| crystal | theory | remark | energy of formation from the elements [eV atom⁻¹] |
|---|---|---|---|
| amorphous B86Ni9La5 | ML-r2SCAN | a learned potential made the glass | -0.1 |